Estimates, from a fitted model

For each compound: ML-estimated volume per atom V₀ [Å³]; ML-estimated bulk modulus [GPa]; ML-estimated melting point [K]; ML-estimated modulus of rigidity [GPa]
ReTbOF$_{9}$, 15.0 19 519 11.2
CoSbPd [#129], 15.8 140 1250 44.1
lithium tin mercury selenide (Li$_{2}$SnHgSe$_{4}$), 26 35 978 13.5
Hg$_{0.94}$Ba$_{1.99}$Sr$_{0.01}$CuO$_{4.08}$, 17.9 73 1458 29.5
K8AlPr3O4, 36 16 948 7.4
Be-Bi compound BeBi, 22 53 889 31.2
Ba3P3Se10Br, 29 26 1065 12.4
Ba3TaCoO7, 15.1 110 1907 52
cadmium germanide (Cd$_{2}$Ge), 23 59 711 25.9
HRe$_{2}$NBr$_{2}$O$_{4}$, 17.8 27 734 15.9
Si$_{2}$PdSe$_{4}$, 24 27 908 13.6
F$_{12}$In$_{2}$K$_{3}$Na$_{3}$, 15.7 37 1225 18.8
potassium rhenium silver sulfide (K$_{2}$ReAg$_{3}$S$_{6}$) [#69], 24 26 921 10.6
DyAgP2H4O9, 11.0 63 893 22.6
SrCaGaGeAs, 26 49 1325 31.8
Co$_{4}$Al$_{3}$Y$_{6}$Ca$_{2}$Si$_{17}$, 17.4 100 1662 71